Surrogate-model predictions

[ML-predicted r2SCAN+rVV10] I-42m V3S(100) on P4/nmm BiOI(001) (remark: this method failed a lab check: work of separation): work of separation = 0.92 J/m²
[ML-predicted r2SCAN+rVV10] tetragonal TiGa3 (112) covered by tetragonal FePt (100): work of separation = 3.91 J/m²
[ML-predicted r2SCAN+rVV10] Hf (0001) coating on C-terminated Ti3AlC (111) (antiperovskite type) (remark: this method has passed no lab check, and failed one on pairs that react): work of separation = 4.7 J/m²
[ML-predicted r2SCAN+rVV10] Fm-3m Co2FeAl(100) on P63/mmc Mg(0001): work of separation = 3.03 J/m²
[ML-predicted r2SCAN+rVV10] cubic PbTiO3 (110) covered by tetragonal TaRu (111) (remark: this method failed a lab check: work of separation): work of separation = 3.03 J/m²
[ML-predicted r2SCAN+rVV10] orthorhombic VB (001) covered by cubic YPt3 (110): work of separation = 4.88 J/m²
[ML-predicted r2SCAN+rVV10] hexagonal WS2 (0001) covered by orthorhombic Ta5B6 (111) (remark: this method failed a lab check: work of separation): work of separation = 0.73 J/m²
[ML-predicted r2SCAN+rVV10] orthorhombic KO (010) covered by orthorhombic MgSiN2 (100): work of separation = 0.7 J/m²
[ML-predicted r2SCAN+rVV10] NaCl-type PaAs (100) covered by tetragonal Hf2Si (101): work of separation = 2.52 J/m²
[ML-predicted r2SCAN+rVV10] cubic NbC (100) covered by monoclinic MoTe2 (001): work of separation = 0.85 J/m²
[ML-predicted r2SCAN+rVV10] orthorhombic Ti6Ge5 (011) covered by 3C-Ag (110): work of separation = 2.4 J/m²
[ML-predicted r2SCAN+rVV10] cubic V3Si (110) covered by orthorhombic YGe3 (010): work of separation = 4.69 J/m²
[ML-predicted r2SCAN+rVV10] R-3m Sr3P2O8(01-12) on Pnma SrZnO2(001): work of separation = 0.82 J/m²
[ML-predicted r2SCAN+rVV10] cubic BeS (110) covered by rhombohedral KErS2 (10-14): work of separation = 0.38 J/m²
[ML-predicted r2SCAN+rVV10] trigonal Ni2In3 (10-10) covered by cubic SrTl (110): work of separation = 1.74 J/m²
[ML-predicted r2SCAN+rVV10] tetragonal Sr2TiO4 (110) covered by body-centered cubic Ta (110) (remark: this method failed a lab check: work of separation): work of separation = 1.78 J/m²
[ML-predicted r2SCAN+rVV10] Pnma SrCaGe(001) on P-3m1 Sm2O2Se(01-11): work of separation = 0.88 J/m²
[ML-predicted r2SCAN+rVV10] Ga (010) coating on Mo2B (101) (CuAl2 type) (remark: this method has passed no lab check, and failed one on pairs that react): work of separation = 3.56 J/m²
[ML-predicted r2SCAN+rVV10] CuAu (101) coating on CaTiO3 (100) (orthorhombic perovskite type) (remark: this method failed a lab check: a work of adhesion's change between two substrates): work of separation = 0.72 J/m²
[ML-predicted r2SCAN+rVV10] rhombohedral Al2O3 (01-12) covered by face-centered cubic Pt (110) (remark: this method failed a lab check: work of separation): work of separation = 1.52 J/m²
[ML-predicted r2SCAN+rVV10] I41md NbP(101) on P63/mmc Ho(0001): work of separation = 3.99 J/m²
[ML-predicted r2SCAN+rVV10] cubic GeTe (100) covered by B1 CdO (100): work of separation = 0.9 J/m²
[ML-predicted r2SCAN+rVV10] P-6m2 WC(11-20) on P-4m2 Ga2AsP(112) [zincblende (110)] (remark: this method failed a lab check: work of separation): work of separation = 2.2 J/m²
[ML-predicted r2SCAN+rVV10] cubic LaRh2 (100) covered by hexagonal Hf (0001): work of separation = 4.12 J/m²
[ML-predicted r2SCAN+rVV10] rhombohedral NaScO2 (0001) covered by face-centered cubic Pt (110) (remark: this method failed a lab check: work of separation): work of separation = 0.87 J/m²
[ML-predicted r2SCAN+rVV10] orthorhombic AlO2H (100) covered by hexagonal Co (0001) (remark: this method failed a lab check: work of separation): work of separation = 0.52 J/m²
[ML-predicted r2SCAN+rVV10] Ca(001) on LiAlO2(100) (γ-LiAlO2 structure) (remark: this method failed a lab check: a work of adhesion's change between two substrates): work of separation = 0.49 J/m²
[ML-predicted r2SCAN+rVV10] Pm-3m NbIr3(110) on Fm-3m KI(110) (remark: this method failed a lab check: work of separation): work of separation = 1.03 J/m²
[ML-predicted r2SCAN+rVV10] Pm-3m ZrIr3(110) on Fm-3m K2SiF6(110) (remark: this method failed a lab check: work of separation): work of separation = 0.6 J/m²
[ML-predicted r2SCAN+rVV10] monoclinic AlNbO4 (110) covered by antifluorite Rh2P (111) (remark: this method failed a lab check: work of separation): work of separation = 0.9 J/m²
[ML-predicted r2SCAN+rVV10] cubic AuZn (100) covered by face-centered cubic Au (100): work of separation = 2.69 J/m²
[ML-predicted r2SCAN+rVV10] B2 TbZn (111) covered by cubic LaPt2 (111): work of separation = 3.09 J/m²